# Output of a DFT surrogate for possibly hypothetical materials

Formula  Space group  Method  Result
LaHg2AgS4  #121  ML-r2SCAN  hole eff. mass 1.0 m_e
ordered Al2CSe0.5S0.5  #4  ML-r2SCAN  hole eff. mass 1.1 m_e
B7H5NdO7Se  P-1  ML-r2SCAN+rVV10  hole eff. mass 3.1 m_e
C9H6Cl3NOS  #4  ML-r2SCAN+rVV10  hole eff. mass 8 m_e
NpSc3Na4Te8  #166  ML-r2SCAN  hole eff. mass 0.8 m_e
In7HfGd7Si2O20  #2  ML-HSE06 with spin-orbit coupling where it matters, averaged at 300 K, over all directions  HSE06 mean hole effective mass mh* 1.1 m_e
NaAgH14C16S2N12  #156  ML-r2SCAN+rVV10  hole eff. mass 9 m_e
RbFe3Mo3Cl13  C2/c  ML-r2SCAN+U+rVV10  hole eff. mass 20 m_e
La7YNb24O72  P1  ML-r2SCAN  hole eff. mass 9 m_e
CaRb6Cl8  #148  ML-r2SCAN+rVV10  hole eff. mass 15 m_e
Be2SnIr2O7  P4/mbm  ML-r2SCAN+U  hole eff. mass 1.8 m_e
Cd9Mg7Rb3Sb17  #1  ML-HSE06 with spin-orbit coupling where it matters, averaged at 300 K, over all directions  HSE06 mean hole effective mass mh* 0.5 m_e
Sr(IO3)2  C2/c  ML-r2SCAN+rVV10  hole eff. mass 4 m_e
VSnMnO6  #149  ML-r2SCAN+U  hole eff. mass 2.2 m_e
ordered Ba1.5Sr0.5Ge  #72  ML-r2SCAN  hole eff. mass 0.4 m_e
K2TiIn5Te12Au3  #5  ML-r2SCAN+rVV10  hole eff. mass 0.8 m_e
Cu3BaSiN4  #44  ML-r2SCAN  hole eff. mass 1.3 m_e
C3H9NOSi  R3  ML-r2SCAN  hole eff. mass 9 m_e
C8H8O4F2  #2  ML-r2SCAN+rVV10  hole eff. mass 6 m_e
RuCaF5  #14  ML-r2SCAN  hole eff. mass 14 m_e
Ba11H18C15  #4  ML-r2SCAN+rVV10  hole eff. mass 4 m_e
AgIn2S3Cl  R-3m  ML-r2SCAN  hole eff. mass 1.5 m_e
Mo2HoKO8  #60  ML-r2SCAN  hole eff. mass 4 m_e
Na3La9O3(AlO3)8  P-62m  ML-r2SCAN  hole eff. mass 4 m_e